According to ML-r2SCAN with spin–orbit coupling, ErGa<sub>3</sub>(BO<sub>3</sub>)<sub>4</sub> (C2/c) has a valence spin splitting of 0.0 meV.
At the ML-r2SCAN with spin–orbit coupling level, BaCl<sub>2</sub>F<sub>8</sub> (I-4) shows a valence spin splitting of 0.8 meV.
According to ML-r2SCAN with spin–orbit coupling, TlICl<sub>4</sub> (P2/m) has a valence spin splitting of 0.0 meV.
According to ML-r2SCAN with spin–orbit coupling, Li<sub>5</sub>Al<sub>2</sub>H<sub>9</sub> (I4/mcm) has a valence spin splitting of 0.0 meV.
According to ML-r2SCAN with spin–orbit coupling, Ta<sub>2</sub>O<sub>9</sub> (P-1) has a valence spin splitting of 0.0 meV.
At the ML-r2SCAN with spin–orbit coupling level, gadolinium aluminium garnet (P4/nmm) shows a valence spin splitting of 0.0 meV.
According to ML-r2SCAN with spin–orbit coupling, Cs8Si4Sn3Ge (I4/mcm) has a valence spin splitting of 0.0 meV.
At the ML-r2SCAN with spin–orbit coupling level, PbMgSiO<sub>4</sub> (Cm) shows a valence spin splitting of 7.9 meV.
According to ML-r2SCAN with spin–orbit coupling, Ca<sub>2</sub>ZnP<sub>2</sub> (Cmc2<sub>1</sub>) has a valence spin splitting of 0.0 meV.
According to ML-r2SCAN with spin–orbit coupling, NaBi2NbO6 (P21/c) has a valence spin splitting of 0.0 meV.
At the ML-r2SCAN with spin–orbit coupling level, C18H20Cl8O2Pd (P-1) shows a valence spin splitting of 0.0 meV.
According to ML-r2SCAN with spin–orbit coupling, SrPbCa2O2Se2 (P3m1) has a valence spin splitting of 15.8 meV.